Neural-network predictions for materials that may not exist:

- Pt2CuPTe4 (I-4), neutral Cu vacancy, Cu-rich: ML-r2SCAN+rVV10 formation energy 0.25 eV
- interface of β-Al0.5In0.25Ga1.25O3 with β-Al1.25In0.5Ga0.25O3 on β-In0.25Ga1.75O3(−201): an ML model of a dielectric-dependent hybrid+SOC (remark: this method failed a lab check) hole barrier from the first layer into the second 0.12 eV